Predictions of a model fitted to DFT for known or invented materials

According to ML-r2SCAN, Pd3ScZr6Hf2 [No. 63] has a mean linear thermal expansion at 300 K of 8.4 ppm/K.
At the ML-r2SCAN, quasi-harmonic to first order level, Ta3Ca4PO16 [No. 44] shows a mean linear thermal expansion at 300 K by r2SCAN of 7.9 10⁻⁶/K.
According to ML-r2SCAN, Pt5SiB2 [No. 140] has a mean linear thermal expansion at 300 K of 10.0 ppm/K.
According to ML-r2SCAN, quasi-harmonic to first order, TaNb2Mo2C5 [Cm] has a mean linear thermal expansion at 300 K by r2SCAN of 5.7 10⁻⁶/K.
According to ML-r2SCAN, quasi-harmonic to first order, Ni40La7Ba [No. 191] has a mean linear thermal expansion at 300 K by r2SCAN of 11.4 10⁻⁶/K.
According to ML-r2SCAN, PtSrO3 [No. 62] has a mean linear thermal expansion at 300 K of 7.5 ppm/K.
According to ML-r2SCAN, quasi-harmonic to first order, Sc3GeN2 [No. 63] has a mean linear thermal expansion at 300 K by r2SCAN of 9.0 10⁻⁶/K.
At the ML-r2SCAN, quasi-harmonic to first order level, Sn4Mn6Na10Se10O5 [No. 2] shows a mean linear thermal expansion at 300 K by r2SCAN of 19.9 10⁻⁶/K.
According to ML-r2SCAN+rVV10, Na7ScSe2 [R-3m] has a mean linear thermal expansion at 300 K of 30.8 ppm/K.
At the ML-r2SCAN level, InZn2AuLa [No. 119] shows a mean linear thermal expansion at 300 K of 15.8 ppm/K.
At the ML-r2SCAN, quasi-harmonic to first order level, Ti3Al3Zn3SbTeRh4 [No. 14] shows a mean linear thermal expansion at 300 K by r2SCAN of 9.9 10⁻⁶/K.
At the ML-r2SCAN+U level, magnesium chromite [No. 88] shows a mean linear thermal expansion at 300 K of 4.5 ppm/K.
According to ML-r2SCAN+rVV10, quasi-harmonic to first order, SnIn2ZnSb4 [No. 121] has a mean linear thermal expansion at 300 K by r2SCAN of 6.1 10⁻⁶/K.
According to ML-r2SCAN, CaSi2O5 [Pbam] has a mean linear thermal expansion at 300 K of 6.6 ppm/K.
According to ML-r2SCAN, Ti5Hf5As3P3 [No. 13] has a mean linear thermal expansion at 300 K of 8.5 ppm/K.
At the ML-r2SCAN, quasi-harmonic to first order level, CuPtPdHf [No. 119] shows a mean linear thermal expansion at 300 K by r2SCAN of 9.9 10⁻⁶/K.
At the ML-r2SCAN level, Zn3CdSe4 [No. 215] shows a mean linear thermal expansion at 300 K of 7.3 ppm/K.
At the ML-r2SCAN, quasi-harmonic to first order level, Al4AgLa2Ge3 [No. 10] shows a mean linear thermal expansion at 300 K by r2SCAN of 13.5 10⁻⁶/K.
At the ML-r2SCAN, quasi-harmonic to first order level, Al2FeMn [No. 47] shows a mean linear thermal expansion at 300 K by r2SCAN of 11.9 10⁻⁶/K.
According to ML-r2SCAN, quasi-harmonic to first order, MnLaC [No. 62] has a mean linear thermal expansion at 300 K by r2SCAN of 8.8 10⁻⁶/K.
According to ML-r2SCAN, quasi-harmonic to first order, CuPt2Mg3 [No. 65] has a mean linear thermal expansion at 300 K by r2SCAN of 14.9 10⁻⁶/K.
At the ML-r2SCAN level, CrGa3O6 [No. 2] shows a mean linear thermal expansion at 300 K of 5.0 ppm/K.
According to ML-r2SCAN, quasi-harmonic to first order, TiSn3P2O6F11 [P-3] has a mean linear thermal expansion at 300 K by r2SCAN of 22.0 10⁻⁶/K.
According to ML-r2SCAN, PtIn2O5 [No. 36] has a mean linear thermal expansion at 300 K of 4.7 ppm/K.
According to ML-r2SCAN, quasi-harmonic to first order, Y2Si3Co [No. 212] has a mean linear thermal expansion at 300 K by r2SCAN of 9.3 10⁻⁶/K.
According to ML-r2SCAN, quasi-harmonic to first order, ZnAg2SiO4 [No. 82] has a mean linear thermal expansion at 300 K by r2SCAN of 6.5 10⁻⁶/K.
According to ML-r2SCAN, Zn8TeS7 [No. 216] has a mean linear thermal expansion at 300 K of 7.7 ppm/K.
At the ML-r2SCAN+U level, Sn6SrO11 [No. 194] shows a mean linear thermal expansion at 300 K of 7.1 ppm/K.
According to ML-r2SCAN, quasi-harmonic to first order, ScGdRb2O4 [No. 13] has a mean linear thermal expansion at 300 K by r2SCAN of 13.0 10⁻⁶/K.
At the ML-r2SCAN level, HfFeMnN3 [No. 6] shows a mean linear thermal expansion at 300 K of 5.6 ppm/K.
At the ML-r2SCAN level, Fe2Si8Sn4Pd [No. 99] shows a mean linear thermal expansion at 300 K of 9.7 ppm/K.
At the ML-r2SCAN, quasi-harmonic to first order level, CuGa(CO3)2 [C2] shows a mean linear thermal expansion at 300 K by r2SCAN of 10.7 10⁻⁶/K.